Surrogate-model predictions

formula & theory & remark & work of separation [J/m2] \\
\hline
MoB (112) with a Mg (0001) overlayer & estimated r2SCAN+rVV10 & this method has passed no lab check, and failed one on pairs that react & 2.4 \\
Pb-terminated PbTiO3 (100) with a Pd (001) overlayer & estimated r2SCAN+rVV10 & this method failed a lab check: a work of adhesion's change between two substrates & 1.2 \\
I4/mcm CuAl2(101) on P63/mcm Hf5Al3N(10-11) & estimated r2SCAN+rVV10 & - & 3.2 \\
tetragonal Pt3Ge (112)/rhombohedral perovskite LaCuO3 (11-20) interface & estimated r2SCAN+rVV10 & - & 2.3 \\
hexagonal K3Bi (0001)/rhombohedral Ba3Nb2O8 (0001) interface & estimated r2SCAN+rVV10 & - & 0.9 \\
R32 Ni3S2(01-12) on I41/amd Sn(110) & estimated r2SCAN+rVV10 & - & 2.1 \\
cubic Ba3SnO (110)/cubic TbHg (100) interface & estimated r2SCAN+rVV10 & - & 1.2 \\
orthorhombic Ca2SnO4 (010)/cubic GaN (111)A interface & estimated r2SCAN+rVV10 & - & 2.7 \\
Im-3m Li(110) on P6422 TaSi2(0001) & estimated r2SCAN+rVV10 & - & 2.1 \\
rhombohedral RbTbS2 (10-14)/orthorhombic BaZnF4 (010) interface & estimated r2SCAN+rVV10 & - & 0.6 \\
fluorite-type DyH2 (111)/cubic Laves phase ZrW2 (111) interface & estimated r2SCAN+rVV10 & - & 2.9 \\
Im-3 IrAs3(110) on Fm-3m K2Te(110) & estimated r2SCAN+rVV10 & - & 0.9 \\
N-terminated Ti3AlN (111) with a Sr (111) overlayer & estimated r2SCAN+rVV10 & this method has passed no lab check, and failed one on pairs that react & 1.8 \\
cubic YP (100)/orthorhombic Sb2S3 (100) interface & estimated r2SCAN+rVV10 & this method failed a lab check: work of separation & 0.4 \\
orthorhombic FeAl3Si2 (001)/cubic MgSe (100) interface & estimated r2SCAN+rVV10 & this method failed a lab check: work of separation & 0.9 \\
Fdd2 Au2O3(110) on Fm-3m KBr(110) & estimated r2SCAN+rVV10 & - & 1 \\